Estimated by a model fitted to DFT

Q: What does ML-HSE06 give for Ag on Al's site next to Mg on Al's site in wurtzite AlN in P63mc (remark: shallow levels aren't counted)?
A: The acceptor level (0/−) above Ev is 0.87 eV.

Task: estimate the ML-estimated HSE06 result for N on C's site next to Ti on C's site in C in Fd-3m (remark: shallow levels aren't counted).
Answer: acceptor level (0/−) below Ec 1.22 eV

Q: What does surrogate HSE06 give for an O–Li defect pair (O_i–Li_B) in c-boron arsenide (remark: shallow levels aren't counted)?
A: The double acceptor level (−/2−) above Ev is 1.18 eV.

Q: What does ML-predicted r²SCAN give for Cr migration by the interstitial mechanism in CaF2 in Fm-3m (fluorite-type, charge +2)?
A: The migration barrier is 1.89 eV.

Task: estimate the ML-HSE06 result for Cl on O's site next to interstitial O in alpha-Al2O3 in R-3c.
Answer: association energy for (Cl_O–O_i)^- formed from Cl_O^+ + O_i^2- (isolated defects minus complex) 1.58 eV

Task: estimate the ML-estimated HSE06 result for a Cu–vacancy defect pair (Cu_i–V_N) in wurtzite gallium nitride in P6_3mc (remark: shallow levels aren't counted).
Answer: donor level (+/0) above Ev 2.36 eV

Task: estimate the ML-HSE06 result for a Cu–vacancy defect pair (Cu_i–V_Si) in α-quartz silica in P3_221.
Answer: association energy for p-type limit, EF = Ev (isolated defects minus complex) 1.34 eV

Q: What does surrogate HSE06 give for a P–Ca defect pair (P_i–Ca_Ga) in zinc-blende gallium phosphide?
A: The association energy for (Ca_Ga–P_i)^2- formed from Ca_Ga^- + P_i^- (isolated defects minus complex) is -0.14 eV.